Machine-learning estimates, not calculations

estimated r2SCAN+rVV10 predicts that Pnma SrHfO3(010) on Pm-3m BaSnO3(100) has a work of separation of 3.1 J/m².

estimated r2SCAN+rVV10 predicts that Pnma LaYO3(001) on P-62m NaO(10-10) has a work of separation of 1.8 J/m².

estimated r2SCAN+rVV10 predicts that PrOCl(001) covered by NdS2(100) has a work of separation of 0.9 J/m².

estimated r2SCAN+rVV10 gives Ti5Al2C3(0001) covered by hexagonal YSi2(10-11) a work of separation of 3.4 J/m².

estimated r2SCAN+rVV10 gives BaZnO2(01-12) covered by RbGeI3(100) a work of separation of 0.8 J/m².

estimated r2SCAN+rVV10 predicts that ZrW2(111) covered by TbHg(110) has a work of separation of 3.4 J/m².

estimated r2SCAN+rVV10 gives ZrSiS(001) covered by Ni3Si(111) a work of separation of 1.5 J/m².

estimated r2SCAN+rVV10 gives LiBr(100) covered by VNi3(001) (remark: this method failed a lab check: work of separation) a work of separation of 0.6 J/m².